Surrogate-model predictions

At the ML-predicted r²SCAN+rVV10 level, tetragonal MnIr(112) grown on rhombohedral Y<sub>6</sub>WO<sub>12</sub>(10-11) (remark: this method failed a lab check: work of separation) shows a work of separation of 1.87 J/m². According to ML-predicted r²SCAN+rVV10, α-MoGe<sub>2</sub>(001) grown on tetragonal MnF<sub>2</sub>(100) (remark: this method failed a lab check: work of separation) has a work of separation of 0.88 J/m². According to ML-predicted r²SCAN+rVV10, tetragonal NbPd<sub>3</sub>(101) grown on tetragonal Mo<sub>5</sub>Si<sub>3</sub>(101) has a work of separation of 4.73 J/m². According to ML-predicted r²SCAN+rVV10, hexagonal La(0001) grown on hexagonal LiPd(0001) has a work of separation of 3.32 J/m². According to ML-predicted r²SCAN+rVV10, Fm-3m Pd(110) on Fm-3m Fe3Al(100) has a work of separation of 4.54 J/m². At the ML-predicted r²SCAN+rVV10 level, the W-terminated W<sub>2</sub>B(001)/Ag(001) interface (remark: this method has passed no lab check, and failed one on pairs that react) shows a work of separation of 3.3 J/m². At the ML-predicted r²SCAN+rVV10 level, hexagonal LaGa<sub>2</sub>(0001) grown on body-centered tetragonal In(101) shows a work of separation of 1.95 J/m². According to ML-predicted r²SCAN+rVV10, rhombohedral NaLuS<sub>2</sub>(0001) grown on cubic Si(110) has a work of separation of 0.47 J/m². According to ML-predicted r²SCAN+rVV10, rhombohedral InF<sub>3</sub>(01-12) grown on cubic Xe(111) has a work of separation of 0.21 J/m². At the ML-predicted r²SCAN+rVV10 level, monoclinic MgV<sub>2</sub>O<sub>6</sub>(001) grown on orthorhombic RbO(001) shows a work of separation of 0.3 J/m². At the ML-predicted r²SCAN+rVV10 level, rock-salt HoS(100) grown on oP<sub>10</sub>-CrB<sub>4</sub>(100) shows a work of separation of 2.97 J/m². At the ML-predicted r²SCAN+rVV10 level, Ca(001) on Ta2B(101) (CuAl2 structure) (remark: this method has passed no lab check, and failed one on pairs that react) shows a work of separation of 2.36 J/m².